A fitted model's guesses for known or invented materials.

Q: What does ML-DFT (r2SCAN) give for amorphous Fe–W–Ta (63 at.% Fe, 19 at.% W and 18 at.% Ta) (remark: a learned potential made the glass)?
A: The formation energy per atom is 0.2 eV per atom.

Task: estimate the ML-r2SCAN+rVV10 result for amorphous HfAlON (33.4 at.% Hf, 2.9 at.% Al, 49.1 at.% O and 14.7 at.% N) (remark: a learned potential made the glass).
Answer: formation energy per atom -3.2 eV per atom

Task: estimate the ML-r2SCAN+rVV10 result for amorphous YWBON (37.2 at.% Y, 5.8 at.% W, 1.8 at.% B, 13.8 at.% O and 41.4 at.% N) (remark: a learned potential made the glass).
Answer: formation energy per atom -2.1 eV per atom

Task: estimate the ML-r2SCAN+rVV10 result for amorphous Al56B28Si9Ge7 oxide (remark: a learned potential made the glass).
Answer: formation energy per atom -2.9 eV per atom